Estimated by a model fitted to DFT

formula, symmetry, case, theory, result
α-quartz silicon(IV) oxide, P3221, Ca–Al complex (CaSi–AlSi), estimated HSE06, binding energy (positive if they attract) (between neutral defects) 1.92 eV
4H-SiC, P63mc, S on C's site next to Sb on C's site, estimated HSE06, binding energy (positive if they attract) (S_C(0) + Sb_C(+1) → S_C–Sb_C(+1)) 0.05 eV
ordered Hf0.5Zr0.5O2, Pc, "Sr–Fe complex (SrHf–FeZr), an ordered alloy", estimated HSE06, binding energy (positive if they attract) (between neutral defects) 0.84 eV
zinc telluride, -, vacancy–Fe complex (VZn–FeZn), ML-HSE06, binding energy (positive if they attract) (Fe_Zn(0) + v_Zn(0) → Fe_Zn–v_Zn(0)) 0.31 eV
zinc-blende SiGe, F-43m, "Li on Si's site next to interstitial Co, an ordered alloy", ML-predicted HSE06, binding energy (positive if they attract) (Li_Si(-1) + Co_i(+1) → Li_Si–Co_i(0)) 1.01 eV
germanium, -, N–Bi complex (NGe–BiGe), ML-predicted HSE06, binding energy (positive if they attract) (between neutral defects) 1.69 eV
α-aluminium oxide, R-3c, Ga–Cu complex (GaAl–CuAl), ML-estimated HSE06, binding energy (positive if they attract) (Fermi level at the conduction band's bottom) -1.16 eV
magnesium monoxide, -, Fe–B complex (Fe_i–B_Mg), estimated HSE06, binding energy (positive if they attract) (Fermi level at the valence band's top) 0.16 eV
elemental silicon, -, Si–F complex (Si_i–F_i), ML-HSE06, binding energy (positive if they attract) (F_i(-1) + Si_i(0) → F_i–Si_i(-1)) 1.66 eV
bixbyite In2O3, Ia-3, P on O's site next to interstitial F, ML-estimated HSE06, binding energy (positive if they attract) (P_O(+3) + F_i(-1) → P_O–F_i(+2)) 1.39 eV
CuAu-type In0.5Ga0.5As, -, "B–Al complex (BGa–AlGa), an ordered alloy", ML-HSE06, binding energy (positive if they attract) (Al_Ga(0) + B_Ga(0) → Al_Ga–B_Ga(0)) -0.01 eV
beta-Ga2O3, C2/m, Na on Ga's site next to Na on Ga's site, ML-HSE06, binding energy (positive if they attract) (Fermi level at the host's own trapped hole's level) 1.52 eV
bixbyite scandium(III) oxide, -, vacancy–Ag complex (VO–AgSc), estimated HSE06, binding energy (positive if they attract) (between neutral defects) 6.33 eV
monoclinic zirconium oxide, P21/c, H–Na complex (H_i–Na_Zr), surrogate HSE06, binding energy (positive if they attract) (Fermi level at mid-gap) 1.19 eV
zinc-blende ZnS, F-43m, Cl on S's site next to Sc on Zn's site, ML-estimated HSE06, binding energy (positive if they attract) (Cl_S(+1) + Sc_Zn(+1) → Cl_S–Sc_Zn(+2)) -0.39 eV
gallium mononitride, -, Ga–Ta complex (Ga_i–Ta_Ga), estimated HSE06, binding energy (positive if they attract) (Ta_Ga(+2) + Ga_i(+3) → Ta_Ga–Ga_i(+5)) -2.16 eV
monoclinic hafnium dioxide, P21/c, K–Ti complex (K_i–Ti_Hf), ML-estimated HSE06, binding energy (positive if they attract) (Ti_Hf(-2) + K_i(+1) → Ti_Hf–K_i(-1)) 1.14 eV
indium gallium zinc oxide, P2/m, "Fe–Al complex (FeZn–AlZn), an ordered alloy", ML-HSE06, binding energy (positive if they attract) (Al_Zn(+1) + Fe_Zn(0) → Al_Zn–Fe_Zn(+1)) 0.08 eV
antiferrodistortive strontium titanium oxide, -, Sn–Si complex (SnSr–SiSr), ML-estimated HSE06, binding energy (positive if they attract) (Si_Sr(0) + Sn_Sr(0) → Si_Sr–Sn_Sr(0)) 0.34 eV
zinc-blende boron nitride, -, H–Cl complex (H_i–Cl_N), surrogate HSE06, binding energy (positive if they attract) (Cl_N(+2) + H_i(+1) → Cl_N–H_i(+3)) -1.16 eV
rutile SnO2, P42/mnm, S on O's site next to a vacancy of O, ML-predicted HSE06, binding energy (positive if they attract) (S_O(0) + v_O(0) → S_O–v_O(0)) 0.32 eV
wurtzite BeO, P63mc, K on Be's site next to interstitial F, ML-predicted HSE06, binding energy (positive if they attract) (K_Be(-1) + F_i(-1) → K_Be–F_i(-2)) 0.41 eV
rutile germanium oxide, P42/mnm, Ga–Fe complex (GaGe–FeGe), surrogate HSE06, binding energy (positive if they attract) (Fermi level at the conduction band's bottom) -0.44 eV
zinc-blende GaSb, F-43m, "P on Ga's site next to interstitial vanadium (V, which isn't a vacancy)", estimated HSE06, binding energy (positive if they attract) (between neutral defects) 0.83 eV
sinoite (disilicon dinitride oxide), -, vanadium at an interstitial site paired with H at an interstitial site, ML-HSE06, binding energy (positive if they attract) (H_i(+1) + vanadium_i(0) → H_i–vanadium_i(+1)) 2.15 eV
2H-tungsten(IV) sulfide, P63/mmc, Ni–Sr complex (Ni_i–Sr_W), surrogate HSE06, binding energy (positive if they attract) (Sr_W(0) + Ni_i(+1) → Sr_W–Ni_i(+1)) 0.62 eV
gallium monoarsenide, -, Nb–Be complex (NbGa–BeGa), ML-estimated HSE06, binding energy (positive if they attract) (Be_Ga(-1) + Nb_Ga(0) → Be_Ga–Nb_Ga(-1)) 0.05 eV
β-trisilicon tetranitride, -, Zr–S complex (ZrSi–SN), ML-estimated HSE06, binding energy (positive if they attract) (S_N(+1) + Zr_Si(-1) → S_N–Zr_Si(0)) 1.26 eV
cubic yttrium(III) oxide, Ia-3, Lu–C complex (LuY–CO), ML-estimated HSE06, binding energy (positive if they attract) (between neutral defects) 0.27 eV
cubic diamond (carbon), -, N–Mg complex (N_i–Mg_C), ML-estimated HSE06, binding energy (positive if they attract) (Fermi level at mid-gap) 3.71 eV
rutile (titanium(IV) oxide), -, Sn–I complex (SnTi–IO), surrogate HSE06, binding energy (positive if they attract) (between neutral defects) -0.13 eV